Calculated results with some random noise added

approximate HSE06 predicts that substitutional Sn on the Ga site in the first coordination shell of S at a site normally held by O in β-Ga2O3 has a binding energy (positive if they attract) (Fermi level at the conduction band's bottom) of 0.18 eV.

approximate HSE06 predicts that substitutional Ca on the Al site in the first coordination shell of the La-on-Al substitution in corundum (Al2O3) (remark: the host may rearrange around Ca_Al–La_Al(+1)) has a binding energy of the pair in charge state +1 of 0.25 eV.

approximate HSE06 predicts that Ca on the Hf site next to W in place of one Hf atom in monoclinic HfO2 (P21/c) (remark: the host may rearrange around Ca_Hf(0)) has a binding energy of the neutral pair of 4.6 eV.

approximate HSE06 predicts that W on the Hf sublattice and one Y atom in place of a host Hf atom side by side in HfZrO4 (Pc) (an ordered alloy) has a pair binding energy (W_Hf(+1) + Y_Hf(-1) → W_Hf–Y_Hf(0)) of 0.3 eV.

approximate HSE06 gives O on C's site next to P on C's site in 4H-SiC an energy released by the reaction O_C(+2) + P_C(+1) → O_C–P_C(+3) of -0.83 eV.

approximate HSE06 gives a complex of germanium substituting for aluminum and a nitrogen vacancy in wurtzite AlN (remark: a lower state of Ge_Al–v_N(-3) may be missing) a complex binding energy for total charge -3 of 3.28 eV.